Approximate values from a learned model for possibly hypothetical materials (not simulated directly):

ML-r2SCAN run on ordered K0.5Li0.5BeAs in P-3m1 finished: static dielectric constant κ = 10.7